AgMg(110) on ThO2(110) (fluorite structure)
functional: ML-r2SCAN+rVV10
remark: this method failed a lab check
work of adhesion W_ad (at most 2γ_metal): 1.09 J/m²

MgF₂ (100) (rutile type) with a Cu (001) overlayer
functional: ML-r2SCAN+rVV10
remark: this method failed a lab check
work of adhesion W_ad (at most 2γ_metal): 0.390 J/m²

CuPd(110) on Al-ended V2AlC(0001) (211 MAX structure)
functional: ML-r2SCAN+rVV10
remark: this method failed a lab check
work of adhesion W_ad (at most 2γ_metal): 3.99 J/m²

YAlO₃ (010) (orthorhombic perovskite type) with a RuAl (110) overlayer
functional: ML-r2SCAN+rVV10
remark: this method failed a lab check
work of adhesion W_ad (at most 2γ_metal): 2.20 J/m²

Ca-terminated CaZrO₃ (010) (orthorhombic perovskite type) with a Nb (110) overlayer
functional: ML-r2SCAN+rVV10
remark: this method failed a lab check
work of adhesion W_ad (at most 2γ_metal): 1.48 J/m²

LiTaO₃ (112̄0) (lithium niobate type) with an Al (111) overlayer
functional: ML-r2SCAN+rVV10
remark: this method failed a lab check
work of adhesion W_ad (at most 2γ_metal): 1.21 J/m²

ReO₃ (110) (rhenium trioxide type) with a Na (110) overlayer
functional: ML-r2SCAN+rVV10
remark: this method failed a lab check
work of adhesion W_ad (at most 2γ_metal): 0.58 J/m²

Hf(0001) on WSi-ended W5Si3(110) (W5Si3 structure)
functional: ML-r2SCAN+rVV10
remark: this method failed a lab check
work of adhesion W_ad (at most 2γ_metal): 4.34 J/m²

CuAu(101) on CaO(001) (rock salt structure)
functional: ML-r2SCAN+rVV10
remark: this method failed a lab check
work of adhesion W_ad (at most 2γ_metal): 0.87 J/m²

TiSi-terminated Ti₅Si₃ (101̄1) (Mn5Si3 type) with an Ag (001) overlayer
functional: ML-r2SCAN+rVV10
remark: this method failed a lab check
work of adhesion W_ad (at most 2γ_metal): 2.37 J/m²

NaF (001) (rock salt type) with an Au (001) overlayer
functional: ML-r2SCAN+rVV10
remark: this method failed a lab check
work of adhesion W_ad (at most 2γ_metal): 0.394 J/m²

Pd(111) on Ti-ended Ti3AlC2(0001) (312 MAX structure)
functional: ML-r2SCAN+rVV10
remark: this method failed a lab check
work of adhesion W_ad (at most 2γ_metal): 3.65 J/m²